ML estimates for real and hypothetical materials (not simulated directly)

compound & symmetry & method & remark & result \\
\hline
Tc in Cu at 450 K & - & ML-DFT (r2SCAN) & - & Gibbs energy of GB segregation -0.30 eV \\
Al$_3$Sc(111)–C(111) (diamond structure) interface & - & ML-r2SCAN+rVV10 & this method failed a lab check & work of interfacial separation per unit area 1.29 J m-2 \\
TaVO$_5$ & Amm2 & ML-DFT (r2SCAN) & - & formation enthalpy -2.80 eV/atom \\
TiV$_2$GeO$_8$ & I4$_1$/amd & ML-r2SCAN, quasi-harmonic to first order & - & α$_V$/3 at 300 K (r2SCAN) 5.9 ×10⁻⁶ K⁻¹ \\
Pt(Mn) alloy at 500 K & - & ML-DFT (r2SCAN) & - & Gibbs energy of GB segregation 0.09 eV \\
NiSb(10$\bar{1}$0)/KZnF$_3$(100) & - & ML-r2SCAN+rVV10 with HSE06 band edges & this method failed a lab check & Schottky barrier height for electrons 3.42 eV \\
amorphous Ag28Al10Se62 & - & ML-r2SCAN+rVV10 & a learned potential made the glass & E$_{form}$ -0.20 eV/atom \\
Ba$_4$Bi$_2$IrO$_{13}$ & P$\bar{6}$ & ML-DFT (r2SCAN) & - & shear modulus 33.1 GPa \\